Machine-learning estimates, not calculations

We ran estimated r2SCAN+rVV10 on NbRh3(100) (Pm-3m) on TaIr3(111) (Pm-3m) and found that its work of separation is 5.44 J/m2. We ran estimated r2SCAN+rVV10 on palladium monosilicide (101) (Pnma) on lithium arsenide (10-11) (P63/mmc) (remark: this method failed a lab check: work of separation) and found that its work of separation is 1.24 J/m2. When P63/mmc Mg(0001) on Cmcm ZrGe2(021) is calculated with estimated r2SCAN+rVV10, the work of separation is 1.6 J/m2. When YbHg(111) (Pm-3m) on calcium hydride chloride (001) (P4/nmm) is calculated with estimated r2SCAN+rVV10 (remark: this method failed a lab check: work of separation), the work of separation is 0.38 J/m2. When the rhodium(001)/BaO-terminated barium stannate (001) interface is calculated with estimated r2SCAN+rVV10 (remark: this method failed a lab check: a work of adhesion's change between two substrates), the work of separation is 1.05 J/m2. We ran estimated r2SCAN+rVV10 on Pd2Ge(10-10) (P-62m) on lanthanum monoselenide (100) (Fm-3m) and found that its work of separation is 2.09 J/m2. When LaGa2(10-11) (P6/mmm) on V3B2(201) (P4/mbm) is calculated with estimated r2SCAN+rVV10, the work of separation is 2.74 J/m2. We ran estimated r2SCAN+rVV10 on LuNiSb(110) (F-43m) on aluminum phosphide (110) (F-43m) and found that its work of separation is 1.49 J/m2. We ran estimated r2SCAN+rVV10 on the copper(001)/beryllium oxide (10−10) interface (remark: this method failed a lab check: a work of adhesion's change between two substrates) and found that its work of separation is 0.74 J/m2. When molybdenum monocarbide (10-10) (P-6m2) on HoMg(100) (Pm-3m) is calculated with estimated r2SCAN+rVV10, the work of separation is 4.01 J/m2. We ran estimated r2SCAN+rVV10 on dicobalt silicide (001) (Pnma) on niobium pentoxide (100) (C2/c) (remark: this method failed a lab check: work of separation) and found that its work of separation is 1.54 J/m2. We ran estimated r2SCAN+rVV10 on the barium(110)/lanthanum oxychloride (001) interface (remark: this method failed a lab check: a work of adhesion's change between two substrates) and found that its work of separation is 0.47 J/m2.